ML-r²SCAN gives Ag₆Se₂S (C2/c) (at 300 kelvin) an isotopically pure lattice thermal conductivity of 0.37 W/(m K). an ML model of a dielectric-dependent hybrid+SOC gives the junction between Pb₀.₅Ba₀.₅HfO₃ and BaTiO₃ (substrate: Sr₀.₅Ca₀.₅HfO₃(001)) (remark: this method failed a lab check) a conduction-band edge of BaTiO₃ above that of Ba₀.₅Pb₀.₅HfO₃ of -1.09 eV.